## Fr9Cs2Tl2Ni3H15 (P4/mbm)
ML-DFT-r2SCAN results
in-plane (ab) electron effective mass: 0.78 mₑ